ML estimates for known or invented materials

ML-r2SCAN meta-GGA run on amorphous Fe0.86Co0.08Zr0.06 (remark: a learned potential made the glass) finished: density = 7.7 g/cm³
ML-r2SCAN+rVV10 run on amorphous Sn0.59Al0.41O1.79 (remark: a learned potential made the glass) finished: density = 5.5 g/cm³
ML-r2SCAN+rVV10 run on amorphous Si53La32Ti15 oxide (remark: a learned potential made the glass) finished: density = 4.0 g/cm³
ML-r2SCAN+rVV10 run on amorphous Si88P6B3Y3 oxide (remark: a learned potential made the glass) finished: density = 2.3 g/cm³